Surrogate-model predictions for materials that may not exist:

MoBr$_2$F in C2/c, monoclinic; ML-r²SCAN+U; mean electron mass: 1.8 electron masses
Mg2Be3Cd3Se8 in C2/c; ML-r2SCAN; mean electron mass: 0.21 electron masses
SrV$_2$F$_{12}$ in P-4m2, tetragonal; ML-r2SCAN; mean electron mass: 16 electron masses
Co6H6Cl4O3Pb in P21/c; ML-r²SCAN+rVV10; mean electron mass: 18 electron masses